Estimates from a network trained on simulations (not first-principles results):

Crystal, Symmetry, Theory, max. atomic-sphere spin moment m_s [μ_B]
Gd₂TiZn₃P₂O₁₃, P2₁/m, ML-r2SCAN+U, 6.88